All values below are estimates from a machine-learned model of what the named method would give, not calculations or measurements. Some random noise has been added.

The predicted binding energy Eb (positive if bound) for neutral defects for the oxygen–carbon complex (O(i)–C(Ge)) in Ge, using surrogate HSE06 hybrid DFT, is 0.9 eV.
The value we adopt for the surrogate r2SCAN meta-GGA minimum segregation energy (interface minus semiconductor interior, at the most favourable site) of the VSn2 (relaxed from COD 1528218)/Ge(111) interface with In on a host lattice site (remark: an idealized interface) is about -0.9 eV.
We report the surrogate HSE06 hybrid DFT complex binding energy (> 0 is attractive) for neutral pair from neutral constituents for a pair made of a Ti monovacancy and a vanadium-for-Ti substitution in anatase TiO2 as 3.55 eV.
Note on Cd at a substitutional site neighboring H at a substitutional site (Cd_Ge–H_Ge) in Ge: pair binding energy for neutral defects (positive if bound) with surrogate HSE06 hybrid DFT is 1.7 eV.
Surrogate r2SCAN meta-GGA bulk-to-interface transfer energy (dopant energy at the best interface site minus that in the semiconductor) for an interface between Hf2Si and SiGe(100) containing a single Al interstitial (remark: an idealized interface): about -2.9 eV.
Using surrogate r2SCAN meta-GGA, we find that the bulk-to-interface segregation energy for B at an interstitial site at an interface site in the IrSi (MnP type)/SiGe(110) stack (remark: an idealized interface) is -2.51 eV.
[surrogate HSE06 hybrid DFT] The binding energy of the complex for neutral defects (energy released on pairing) for Cu on Si's site next to S on Si's site in zinc-blende SiGe (F-43m, an ordered alloy) is about 1.7 eV.
Applied to an interstitial Al atom at the interface of Y5Ge3 (Mn5Si3 type) on Si(111) (remark: an idealized interface), surrogate r2SCAN meta-GGA gives the interface segregation energy as -2.1 eV.
The surrogate HSE06 hybrid DFT result for the binding energy (positive if they attract) (between neutral defects) of C incorporated on the O sublattice adjacent to Mo incorporated on the Ga sublattice in beta-gallium(III) oxide is 1.51 eV.
Turning to the Cr-on-W substitution in the first coordination shell of the V_S defect in WS2 monolayer, the surrogate HSE06 hybrid DFT pair dissociation energy (energy needed to split the neutral pair into isolated neutral defects) amounts to 0.5 eV.
Turning to the ($\mathrm{Sb_{Zn}}$ + $\mathrm{N_{i}}$) complex in ZnSe (zinc monoselenide), the surrogate HSE06 hybrid DFT binding energy (positive = bound) for neutral defects amounts to 2.5 eV.
With surrogate r2SCAN+rVV10, the work of separation after relaxation for the Pt(111)/TiSi-terminated Ti5Si3(0001) junction incorporating 0.86 ML of F (remark: this method has passed no lab check, and failed one on pairs that react) is 0.5 J/m2.
For reference, the surrogate HSE06 hybrid DFT binding energy of the complex (neutral pair from neutral constituents, energy released on pairing) for Sb on As's site next to interstitial Nb in zinc-blende AlAs (F-43m) is 0.6 eV.
For a system consisting of an interstitial H atom sitting between the TiPt8 film and the Si(110) surface (remark: an idealized interface), the surrogate r2SCAN meta-GGA dopant segregation energy (best interface site relative to the semiconductor interior, negative if the interface is preferred) is about -1.0 eV.
Q: What is the surrogate HSE06 hybrid DFT complex binding energy (positive means attraction) for neutral pair from neutral constituents for In on Ge's site next to interstitial Pd in diamond-cubic Ge (Fd-3m)? A: 0.62 eV.
This section concerns the Sn_Ge substitutional defect sitting between the TiSi film and the Ge(111) surface (remark: an idealized interface), whose best-site segregation energy (interface minus semiconductor interior) in surrogate r2SCAN meta-GGA is about 0.12 eV.
Surrogate HSE06 hybrid DFT puts the binding energy (positive if they attract) (between neutral defects) for Se on O's site next to interstitial Au in cubic Y2O3 (Ia-3) at 1.16 eV.
